Machine-learning estimates, not calculations

Formula	Theory	Remark	Result
MgO₂H₂(0001) (P3̄m1)/tin monoxide (001) (P4/nmm)	ML-predicted r2SCAN+rVV10	-	separation work 0.18 J/m²
tungsten(110) (Im3̄m)/magnesium diboride (101̄1) (P6/mmm)	ML-predicted r2SCAN+rVV10	-	separation work 4.4 J/m²
silver indium selenide (110) (I4̄2d)/magnesium iodide (0001) (P3̄m1)	ML-predicted r2SCAN+rVV10	-	separation work 0.16 J/m²
aluminum arsenide (110) (F4̄3m)/niobium pentoxide (100) (C2/c)	ML-predicted r2SCAN+rVV10	-	separation work 0.85 J/m²
magnesium(0001) (P6₃/mmc)/lead selenide (100) (Fm3̄m)	ML-predicted r2SCAN+rVV10	this method failed a lab check: work of separation	separation work 0.75 J/m²
Fm-3m Al(111) on R-3m PdCoO2(01-15)	ML-predicted r2SCAN+rVV10	-	separation work 3.93 J/m²
P63/mmc Ti2GaN(10-10) on Fm-3m TaC(100)	ML-predicted r2SCAN+rVV10	-	separation work 1.46 J/m²
dysprosium chloride (001) (Cmcm)/indium arsenide (110) (F4̄3m)	ML-predicted r2SCAN+rVV10	-	separation work 0.25 J/m²
I4/mcm CuAl2(101) on Pnma LaScO3(001)	ML-predicted r2SCAN+rVV10	this method failed a lab check: work of separation	separation work 1.57 J/m²
lanthanum ferrite (100) (Pnma)/zinc tin phosphide (110) (I4̄2d)	ML-predicted r2SCAN+rVV10	-	separation work 1.41 J/m²
Pd₂B(010) (Pnnm)/niobium disilicide (101̄0) (P6₂22)	ML-predicted r2SCAN+rVV10	-	separation work 3.59 J/m²
V₃Sb(111) (Pm3̄n)/zinc(0001) (P6₃/mmc)	ML-predicted r2SCAN+rVV10	-	separation work 2.86 J/m²
rhenium(0001)/zinc oxide (112̄0)	ML-predicted r2SCAN+rVV10	this method failed a lab check: a work of adhesion's change between two substrates	ideal work of separation (W_sep) 2 J/m²
iridium(111)/yttrium orthoaluminate (100)	ML-predicted r2SCAN+rVV10	this method failed a lab check: a work of adhesion's change between two substrates	ideal work of separation (W_sep) 1.45 J/m²
NiAl(110) on NbSi2(11−21) (C40 structure)	ML-predicted r2SCAN+rVV10	this method has passed no lab check, and failed one on pairs that react	ideal work of separation (W_sep) 3.09 J/m²
silver indium selenide (101) (I4̄2d)/cadmium selenide (110) (F4̄3m)	ML-predicted r2SCAN+rVV10	-	separation work 0.38 J/m²